Approximate values from a learned model for known or invented materials.

crystal; symmetry; theory; average interband contribution to Im(ε) in the 800–2500 nm range
rhombohedral RhRu3Co3CdSe8; R3m; ML-r²SCAN; 21.9